Surrogate-model predictions

ML-estimated DFT-HSE06 run on GaN, Sn_Ga-Co_i associate (remark: shallow levels aren't counted) finished: ε(0/+1) − Ev = 3.07 eV
surrogate DFT-HSE06 run on HfZrO4 (Pc), C on Hf's site next to S on O's site, an ordered alloy (remark: shallow levels aren't counted) finished: ε(+2/+4) − Ev = 2.02 eV
estimated DFT-HSE06 run on Ge, Zn_Ge-C_i associate (remark: shallow levels aren't counted) finished: ε(-1/0) − Ev = 0.29 eV
ML-estimated DFT-HSE06 run on zinc-blende GaSb (F-43m), Sc on Ga's site next to interstitial H (remark: shallow levels aren't counted) finished: ε(-1/+1) − Ev = 0.47 eV
surrogate DFT-HSE06 run on 4H-SiC, Mg_Si-Ru_Si associate (remark: shallow levels aren't counted) finished: ε(-1/0) − Ev = 1.68 eV
ML-estimated DFT-HSE06 run on ferroelectric orthorhombic HfO2, K dopant on a Hf site complexed with vanadium in an interstitial position (remark: shallow levels aren't counted) finished: ε(-1/0) − Ev = 3.31 eV
estimated DFT-HSE06 run on bixbyite In2O3 (Ia-3, cubic), Al_In-N_i associate (remark: shallow levels aren't counted) finished: ε(-1/0) − Ev = 2.44 eV
surrogate DFT-HSE06 run on β-Ga2O3 (C2/m), Cl on O's site next to Na on Ga's site (remark: shallow levels aren't counted) finished: ε(+1/+2) − Ev = 0.35 eV
ML-DFT-HSE06 run on monoclinic ZrO2 (P21/c, monoclinic), P_Zr-Y_Zr associate (remark: shallow levels aren't counted) finished: ε(-4/-2) − Ev = 5.08 eV
ML-DFT-HSE06 run on AlN, K_Al-Zr_Al associate (remark: shallow levels aren't counted) finished: ε(+1/+2) − Ev = 0.21 eV
ML-estimated DFT-HSE06 run on GaAs, O_As-Y_Ga associate (remark: shallow levels aren't counted) finished: ε(-1/+1) − Ev = 0.89 eV
surrogate DFT-HSE06 run on cubic diamond (C), As_C-Mn_i associate (remark: shallow levels aren't counted) finished: ε(0/+1) − Ev = 3.54 eV
ML-estimated DFT-HSE06 run on ZnO, Hf_Zn-Mo_Zn associate (remark: shallow levels aren't counted) finished: ε(+2/+3) − Ev = 1.97 eV
ML-DFT-HSE06 run on alpha-Al2O3 (R-3c), C on O's site next to Fe on Al's site (remark: shallow levels aren't counted) finished: ε(0/+1) − Ev = 3.42 eV
ML-DFT-HSE06 run on β-Si3N4 (P63/m, hexagonal), In_Si-Mn_i associate (remark: shallow levels aren't counted) finished: ε(+1/+2) − Ev = 0.75 eV
ML-predicted DFT-HSE06 run on bromellite (BeO), B_Be-C_O associate (remark: shallow levels aren't counted) finished: ε(-3/-1) − Ev = 8.92 eV
ML-DFT-HSE06 run on C-type Y2O3, Al_Y-Te_O associate (remark: shallow levels aren't counted) finished: ε(-1/0) − Ev = 5.39 eV
ML-DFT-HSE06 run on zinc-blende Si0.5Ge0.5 (F-43m, cubic), N_Ge-Sn_Ge associate, modeled as an ordered alloy (remark: shallow levels aren't counted) finished: ε(0/+1) − Ev = 0.37 eV
ML-estimated DFT-HSE06 run on HfSiO4 (I41/amd), La on Hf's site next to interstitial K (remark: shallow levels aren't counted) finished: ε(0/+1) − Ev = 0.28 eV
surrogate DFT-HSE06 run on diamond cubic Si (Fd-3m), Bi on Si's site next to interstitial Co (remark: shallow levels aren't counted) finished: ε(0/+1) − Ev = 0.83 eV
ML-estimated DFT-HSE06 run on cubic BN, P_B-Si_B associate (remark: shallow levels aren't counted) finished: ε(+1/+3) − Ev = 3.4 eV